Estimates for ideal, clean interfaces

orthorhombic ScGe$_2$(010) grown on hexagonal AlB$_2$(10-11); surrogate r2SCAN+rVV10; W$_{sep}$ 2.22 J/m²
cubic Ni(100) grown on cubic Ba$_2$MgWO$_6$(100); surrogate r2SCAN+rVV10 (remark: this method failed a lab check: work of separation); W$_{sep}$ 1.91 J/m²
orthorhombic Ag$_2$BaSnS$_4$(001) grown on cubic MgTe$_2$(100); surrogate r2SCAN+rVV10; W$_{sep}$ 0.78 J/m²
Fddd TiSi2(010) on Fm-3m YSe(100); surrogate r2SCAN+rVV10; W$_{sep}$ 1.49 J/m²
hexagonal Zr$_2$InN(0001) grown on tetragonal NbRu(111); surrogate r2SCAN+rVV10; W$_{sep}$ 4.5 J/m²
orthorhombic Ir$_3$Si$_4$(100) grown on cubic SrPd$_2$(100); surrogate r2SCAN+rVV10; W$_{sep}$ 3.24 J/m²
Al(111) on LaAlO3(10−10) (rhombohedral perovskite structure); surrogate r2SCAN+rVV10 (remark: this method failed a lab check: a work of adhesion's change between two substrates); W$_{sep}$ 1.05 J/m²
Pm-3n W(110) on Im-3m Na(100); surrogate r2SCAN+rVV10; W$_{sep}$ 1.35 J/m²
orthorhombic Rb$_2$Se$_3$(010) grown on tetragonal ZnGeAs$_2$(100); surrogate r2SCAN+rVV10; W$_{sep}$ 0.57 J/m²
rhombohedral Bi(01-15) grown on TiO$_2$(100) [P4$_2$/mnm]; surrogate r2SCAN+rVV10 (remark: this method failed a lab check: work of separation); W$_{sep}$ 0.3 J/m²
rhombohedral GeSb$_2$Te$_4$(0001) grown on trigonal CaO$_2$H$_2$(0001); surrogate r2SCAN+rVV10; W$_{sep}$ 0.22 J/m²
Ba(110) coating on B-ended CuAl2-type Ta$_2$B(001); surrogate r2SCAN+rVV10 (remark: this method has passed no lab check, and failed one on pairs that react); W$_{sep}$ 2.16 J/m²
trigonal Ag$_2$F(01-11) grown on tetragonal AgGaSe$_2$(101); surrogate r2SCAN+rVV10 (remark: this method failed a lab check: work of separation); W$_{sep}$ 1.05 J/m²
cubic ZnGa$_2$O$_4$(100) grown on tetragonal MgF$_2$(100); surrogate r2SCAN+rVV10; W$_{sep}$ 0.87 J/m²
P-6m2 WN(10-10) on Im-3m V(100); surrogate r2SCAN+rVV10; W$_{sep}$ 5.1 J/m²
Fm-3m Ir(110) on P3121 Se(10-10); surrogate r2SCAN+rVV10 (remark: this method failed a lab check: work of separation); W$_{sep}$ 2.86 J/m²
P42/mnm MgF2(110) on Fd-3m ZnGa2O4(111); surrogate r2SCAN+rVV10; W$_{sep}$ 1.18 J/m²
tetragonal TiGa$_3$(112) grown on cubic NaF(100); surrogate r2SCAN+rVV10 (remark: this method failed a lab check: work of separation); W$_{sep}$ 0.38 J/m²
C2/m As2Te3(001) on I4/mmm Ba2PbO4(112); surrogate r2SCAN+rVV10; W$_{sep}$ 0.78 J/m²
Sr(001) on Ni2Si(100) (Co2Si structure); surrogate r2SCAN+rVV10 (remark: this method has passed no lab check, and failed one on pairs that react); W$_{sep}$ 2.11 J/m²
Ag(001) coating on rutile-type IrO$_2$(110); surrogate r2SCAN+rVV10 (remark: this method has passed no lab check, and failed one on pairs that react); W$_{sep}$ 1.82 J/m²
CuPd(110) on InTaO4(010) (wolframite structure); surrogate r2SCAN+rVV10 (remark: this method failed a lab check: a work of adhesion's change between two substrates); W$_{sep}$ 1.51 J/m²
P6/mmm ZrB2(10-11) on P-4m2 Si3Ge(112) [diamond structure (110)]; surrogate r2SCAN+rVV10 (remark: this method failed a lab check: work of separation); W$_{sep}$ 2.63 J/m²
trigonal Ti$_2$O(0001) grown on hexagonal AlB$_2$(0001); surrogate r2SCAN+rVV10; W$_{sep}$ 7.36 J/m²